Predictions of a model fitted to DFT for possibly hypothetical materials (not calculations).

Task: estimate the ML-DFT-r2SCAN result for Sc2Fe3Al4 (space group P21/c).
Answer: E_coh 4.40 eV atom⁻¹

Task: estimate the ML-r2SCAN+rVV10 result for Si2As3IrSe10 (space group P4_2/mmc).
Answer: E_coh 3.54 eV atom⁻¹

Q: What does ML-DFT-r2SCAN give for Hf4Ga3 (space group P6/mmm)?
A: The E_coh is 5.35 eV atom⁻¹.

Q: What does ML-DFT-r2SCAN give for RhHgFeSr5O10 (space group P4mm)?
A: The E_coh is 4.84 eV atom⁻¹.

Q: What does ML-DFT-r2SCAN give for Pd4SrBaAs4 (space group Pmma)?
A: The E_coh is 4.02 eV atom⁻¹.

Q: What does ML-DFT-r2SCAN give for In2K (space group P6/mmm)?
A: The E_coh is 2.09 eV atom⁻¹.

Q: What does ML-r2SCAN+rVV10 give for La8As5Sb (space group I-4)?
A: The E_coh is 5.26 eV atom⁻¹.

Q: What does ML-DFT-r2SCAN give for Ca4SiS2 (space group I-42d)?
A: The E_coh is 4.19 eV atom⁻¹.

Q: What does ML-DFT-r2SCAN give for Ag8Rh2Y (space group R-3)?
A: The E_coh is 3.50 eV atom⁻¹.

Task: estimate the ML-DFT-r2SCAN result for AlSr3La2Ge4 (space group P-4m2).
Answer: E_coh 3.92 eV atom⁻¹

Q: What does ML-DFT-r2SCAN give for AlPt2Te (space group F-43m)?
A: The E_coh is 4.70 eV atom⁻¹.

Q: What does ML-DFT-r2SCAN give for Ga5CuNiLa (space group Imm2)?
A: The E_coh is 3.78 eV atom⁻¹.

Q: What does ML-DFT-r2SCAN give for Co2HfY2 (space group Immm)?
A: The E_coh is 4.92 eV atom⁻¹.

Q: What does ML-DFT-r2SCAN give for CaZr2Ni9 (space group Fm-3m)?
A: The E_coh is 4.87 eV atom⁻¹.

Q: What does ML-DFT-r2SCAN give for MoZnSr2O6 (space group Fm-3m)?
A: The E_coh is 5.37 eV atom⁻¹.

Task: estimate the ML-DFT-r2SCAN result for CrCu12Ga3 (space group P4/mmm).
Answer: E_coh 3.72 eV atom⁻¹